# Machine-learning estimates (not simulated directly)

Calculations on a film of Ru$_5$Si$_3$ (010) on AuI (001) with ML-r2SCAN+rVV10 with HSE06 band edges (remark: this method failed a lab check) yield an n-type SBH of 1.47 eV.
With ML-r2SCAN+rVV10 with HSE06 band edges, we obtain for a film of ZrTe$_3$ (001) on GaAsO$_4$ (01$\bar{1}$2) (remark: this method failed a lab check) an n-type SBH of 1.42 eV.